ML estimates for materials that may not exist (not first-principles results):

Task: estimate the ML-r²SCAN result for the (11-20) surface of NiSnO3 (R3c).
Answer: ionization energy 6.44 eV